Properties predicted by machine learning for known or invented materials (not first-principles results)

crystal & space group & functional & reflectance (650 nm) [%] \\
\hline
Sc$_{2}$BeNi$_{4}$Y$_{4}$ & Immm & ML-r2SCAN meta-GGA & 56.4 \\
NiTa2Zn & I4/mmm & ML-r2SCAN meta-GGA & 56.5 \\
Cu$_{4}$SnGe & Cmcm & ML-r2SCAN meta-GGA & 76.0 \\
CaY$_{8}$Al$_{3}$Ga$_{2}$Sn & R3m & ML-r2SCAN meta-GGA & 55.3 \\
ZrNiRuGa & F-43m & ML-r2SCAN meta-GGA & 46.6 \\
Y$_{4}$Sc$_{2}$Au$_{2}$SeS$_{3}$ & P2$_{1}$/m & ML-r2SCAN meta-GGA & 47.4 \\
Sr$_{8}$AuBi$_{2}$ & C2/m & ML-r2SCAN meta-GGA & 42.5 \\
Eu$_{3}$Zn$_{2}$As$_{4}$ & C2/m & ML-r²SCAN+rVV10 & 33.0 \\